According to ML-r2SCAN, tetragonal Al2PtRhNi2Ti2 (P-4m2, No. 115) has a predicted VBM–CBM gap of 0.00 eV.
At the ML-r2SCAN+rVV10 level, tetragonal SnGa7K2 (P-4m2, No. 115) shows a predicted VBM–CBM gap of 0.00 eV.
According to ML-r2SCAN, MgZn3Ga2Sb2N8 (P1) has a predicted VBM–CBM gap of 1.26 eV.
At the ML-r2SCAN level, cubic CdNb31 (Fm-3m, No. 225) shows a predicted VBM–CBM gap of 0.00 eV.